Q: What does ML-r2SCAN meta-GGA give for AuMo on amorphous HfO2 with 4.5 O/nm² between them (remark: a learned potential made the glass)?
A: The unrelaxed work of separation is 2.61 J/m².

Q: What does ML-r2SCAN meta-GGA give for largely disordered CuNb on a-SiO<sub>2</sub> (remark: a learned potential made the glass)?
A: The unrelaxed work of separation is 1.93 J/m².

Task: estimate the ML-r2SCAN meta-GGA result for largely disordered OsHf on amorphous ZrO2 with 4.5 O/nm² between them (remark: a learned potential made the glass).
Answer: unrelaxed work of separation 4.50 J/m²

Q: What does ML-r2SCAN meta-GGA give for largely disordered AlPd on a-ZrO<sub>2</sub> (remark: a learned potential made the glass)?
A: The unrelaxed work of separation is 2.19 J/m².

Task: estimate the ML-r2SCAN meta-GGA result for RhMg on a-ZrO<sub>2</sub> (remark: a learned potential made the glass).
Answer: unrelaxed work of separation 2.52 J/m²

Task: estimate the ML-r2SCAN meta-GGA result for AuV on a-Al<sub>2</sub>O<sub>3</sub>, with 7 interfacial O atoms per nm² (remark: a learned potential made the glass).
Answer: unrelaxed work of separation 2.18 J/m²

Q: What does ML-r2SCAN meta-GGA give for largely disordered Y<sub>3</sub>Mg on a-HfO<sub>2</sub> (remark: a learned potential made the glass)?
A: The unrelaxed work of separation is 3.92 J/m².

Task: estimate the ML-r2SCAN meta-GGA result for crystalline HfTi on a-HfSiO<sub>4</sub>, with 2 interfacial O atoms per nm² (remark: a learned potential made the glass).
Answer: unrelaxed work of separation 2.91 J/m²

Task: estimate the ML-r2SCAN meta-GGA result for Ir3Zr on amorphous SiO2 (remark: a learned potential made the glass).
Answer: unrelaxed work of separation 1.44 J/m²

Task: estimate the ML-r2SCAN meta-GGA result for IrRu on a-ZrO<sub>2</sub> (remark: a learned potential made the glass).
Answer: unrelaxed work of separation 2.18 J/m²

Task: estimate the ML-r2SCAN meta-GGA result for CaIn on amorphous SiO2 (remark: a learned potential made the glass).
Answer: unrelaxed work of separation 1.98 J/m²

Task: estimate the ML-r2SCAN meta-GGA result for AgPt on a-Al<sub>2</sub>O<sub>3</sub> (remark: a learned potential made the glass).
Answer: unrelaxed work of separation 0.81 J/m²